Output of a DFT surrogate for materials that may not exist (not simulated directly)

Within ML-DFT-r2SCAN, Ca2AuN (Cmcm) is found to have a specific heat cv at 298 K of 0.309 J/g·K.

Ag2InAlSe4 (I-4) was studied in ML-r2SCAN+rVV10, where its specific heat cv at 298 K equals 0.278 J/g·K.

Within ML-DFT-r2SCAN, Cu2In2Pb3S (C2) is found to have a specific heat cv at 298 K of 0.194 J/g·K.

Within ML-r2SCAN+rVV10, BiIn2O3F3 (P21/c) is found to have a specific heat cv at 298 K of 0.346 J/g·K.

Within ML-DFT-r2SCAN, CaMnPN (C2/m) is found to have a specific heat cv at 298 K of 0.599 J/g·K.

Within ML-r2SCAN+rVV10, LiLu2AgMg8S12 (Pm) is found to have a specific heat cv at 298 K of 0.520 J/g·K.

Sc4FeF6 (Pbam) was studied in ML-DFT-r2SCAN, where its specific heat cv at 298 K equals 0.704 J/g·K.

ZnGa2As4P2S (R3m) was studied in ML-DFT-r2SCAN, where its specific heat cv at 298 K equals 0.377 J/g·K.